Estimated by a model fitted to DFT

| compound | system | method | result |
|---|---|---|---|
| zinc-blende InP | complex of F substituting for P and a S_P substitution | ML-HSE06 | energy lowering upon pairing, F_P(0) + S_P(+1) → F_P–S_P(+1) 0.5 eV |
| diamond-cubic Ge | tin at a germanium site paired with a carbon atom at an interstitial site | ML-HSE06 | binding energy at E_F = the valence band's top 0.22 eV |